Machine-learning estimates, not calculations

{"formula": "Hf₂Si (001) [I4/mcm]/MnPt (001) [P4/mmm] junction", "xc": "ML-r2SCAN+rVV10", "ideal work of separation (W_sep) [J m-2]": 4.29}